{"compound": "I41/amd ZrSiO4(100) on P63/m Si3N4(10-10)", "method": "ML-r2SCAN+rVV10 with HSE06 band edges", "conduction band offset ΔEc (positive if lower in the substrate) [eV]": -1.88}
{"compound": "Fd-3m CoCr2O4(100) on Pnma SnS(100)", "method": "ML-r2SCAN+rVV10 with HSE06 band edges", "conduction band offset ΔEc (positive if lower in the substrate) [eV]": 1.11}
{"compound": "Fm-3m CaS(100)/P6_3/mmc InGaO3(0001) heterointerface", "method": "ML-r2SCAN+rVV10 with HSE06 band edges", "conduction band offset ΔEc (positive if lower in the substrate) [eV]": 2.32}
{"compound": "Fm-3m LiI(100)/Pm-3m PbTiO3(100) heterointerface", "method": "ML-r2SCAN+rVV10 with HSE06 band edges", "conduction band offset ΔEc (positive if lower in the substrate) [eV]": 3.47}
{"compound": "F-43m CuI(110)/P6_3mc ZnS(10-10) heterointerface", "method": "ML-r2SCAN+rVV10 with HSE06 band edges", "conduction band offset ΔEc (positive if lower in the substrate) [eV]": 0.31}
{"compound": "P6_3mc BeO(11-20)/Pnma BaSi2O5(100) heterointerface", "method": "ML-r2SCAN+rVV10 with HSE06 band edges", "conduction band offset ΔEc (positive if lower in the substrate) [eV]": 2.58}
{"compound": "Pbam Bi2Al4O9(010)/P6_3/m Ba4Ta2O9(10-10) heterointerface", "method": "ML-r2SCAN+rVV10 with HSE06 band edges", "conduction band offset ΔEc (positive if lower in the substrate) [eV]": -2.30}
{"compound": "I4_1/amd HfSiO4(110)/Fd-3m Si(111) heterointerface", "method": "ML-r2SCAN+rVV10 with HSE06 band edges", "conduction band offset ΔEc (positive if lower in the substrate) [eV]": 1.32}